ML estimates (not first-principles results):

With ML-DFT (r2SCAN), we obtain for Sr2CeIrS6 [P21/c] (remark: without LO-TO splitting) a highest zone-center phonon frequency of 371 cm-1.
With ML-r2SCAN+rVV10, we obtain for K2Rb2CoTeSe5 [P2_1, #4] (remark: without LO-TO splitting) a highest zone-center phonon frequency of 261 cm-1.
With ML-r2SCAN+rVV10, we obtain for Mg3Cd2Se5 [I-4m2] (remark: without LO-TO splitting) a highest zone-center phonon frequency of 319 cm-1.
With ML-hybrid DFT (HSE06), we obtain for Ca4Zr2Si4SnOsO20 [P-1, #2] (remark: without LO-TO splitting) a highest zone-center phonon frequency of 1027 cm-1.
Calculations on KTa3O8 [P-1] with ML-r2SCANh (remark: without LO-TO splitting) yield a highest zone-center phonon frequency of 960 cm-1.
Calculations on Y2SeF4 [R-3m, #166] with ML-DFT (r2SCAN) (remark: without LO-TO splitting) yield a highest zone-center phonon frequency of 416 cm-1.
With ML-DFT (r2SCAN), we obtain for KOsF6 [R-3, #148] (remark: without LO-TO splitting) a highest zone-center phonon frequency of 670 cm-1.
Calculations on Sr3VSb3 [P2_1/c, #14] with ML-DFT (r2SCAN) (remark: without LO-TO splitting) yield a highest zone-center phonon frequency of 241 cm-1.
With ML-DFT (r2SCAN), we obtain for Ba2Sr2Cu3HgO8 [P4/mmm] (remark: without LO-TO splitting) a highest zone-center phonon frequency of 616 cm-1.
With ML-DFT (r2SCAN), we obtain for C7H6N2O8 [C2, #5] (remark: without LO-TO splitting) a highest zone-center phonon frequency of 3490 cm-1.
Calculations on AgB [Pca2_1, #29] with ML-DFT (r2SCAN) (remark: without LO-TO splitting) yield a highest zone-center phonon frequency of 1080 cm-1.
With ML-DFT (r2SCAN), we obtain for V7Te8 [P-1, #2] (remark: without LO-TO splitting) a highest zone-center phonon frequency of 242 cm-1.
With ML-r2SCAN+rVV10, we obtain for KCuAl2Te4 [I-4, #82] (remark: without LO-TO splitting) a highest zone-center phonon frequency of 333 cm-1.
With ML-DFT (r2SCAN), we obtain for LiGaTe2 [Pna21] (remark: without LO-TO splitting) a highest zone-center phonon frequency of 317 cm-1.
Calculations on Ag8GeS6 [Pmn2_1, #31] with ML-DFT (r2SCAN) (remark: without LO-TO splitting) yield a highest zone-center phonon frequency of 375 cm-1.
With ML-r2SCAN+U, we obtain for BaCaCr(PO4)2 [P-1, #2] (remark: without LO-TO splitting) a highest zone-center phonon frequency of 1140 cm-1.
With ML-r2SCAN+rVV10, we obtain for ordered Na0.5Li0.5AgI2 [I-4, #82] (remark: without LO-TO splitting) a highest zone-center phonon frequency of 266 cm-1.
With ML-r2SCAN+rVV10, we obtain for BeB2C8N8 [P-3m1, #164] (remark: without LO-TO splitting) a highest zone-center phonon frequency of 2473 cm-1.
With ML-DFT (r2SCAN), we obtain for Y4TiO4Se4 [C2/m, #12] (remark: without LO-TO splitting) a highest zone-center phonon frequency of 602 cm-1.
Calculations on Li4Th3Si4 [Pmmm, #47] with ML-DFT (r2SCAN) (remark: without LO-TO splitting) yield a highest zone-center phonon frequency of 458 cm-1.
Calculations on Ni2ScSbO6 [R3, #146] with ML-PBEsol+U (remark: without LO-TO splitting) yield a highest zone-center phonon frequency of 689 cm-1.
Calculations on C9H12BrN3O4S [P2/c] with ML-r2SCAN+rVV10 (remark: without LO-TO splitting) yield a highest zone-center phonon frequency of 3422 cm-1.
With ML-r2SCAN+rVV10, we obtain for Sr3Bi2Se6 [C2/m] (remark: without LO-TO splitting) a highest zone-center phonon frequency of 180 cm-1.
With ML-r2SCAN+U, we obtain for SrZnCaF6 [P-31c, #163] (remark: without LO-TO splitting) a highest zone-center phonon frequency of 462 cm-1.
Calculations on ZnAl4Se7 [Pc] with ML-HSEsol (remark: without LO-TO splitting) yield a highest zone-center phonon frequency of 426 cm-1.
Calculations on CaMg2Cd6Te9 [R3, #146] with ML-r2SCAN+rVV10 (remark: without LO-TO splitting) yield a highest zone-center phonon frequency of 262 cm-1.
With ML-DFT (r2SCAN), we obtain for SrLa2GdZnO8 [P2_1/c, #14] (remark: without LO-TO splitting) a highest zone-center phonon frequency of 660 cm-1.
With ML-DFT (r2SCAN), we obtain for Ac6AsO12 [R-3] (remark: without LO-TO splitting) a highest zone-center phonon frequency of 593 cm-1.
Calculations on Be16Al8AsP7N32 [Pmn21] with ML-DFT (r2SCAN) (remark: without LO-TO splitting) yield a highest zone-center phonon frequency of 1090 cm-1.
Calculations on Mn2SnF6 [P-31m, #162] with ML-r2SCAN+U (remark: without LO-TO splitting) yield a highest zone-center phonon frequency of 401 cm-1.
With ML-DFT (r2SCAN), we obtain for SiB2S3 [R-3m, #166] (remark: without LO-TO splitting) a highest zone-center phonon frequency of 911 cm-1.
With ML-r2SCAN+U, we obtain for LiVF6 [P21] (remark: without LO-TO splitting) a highest zone-center phonon frequency of 767 cm-1.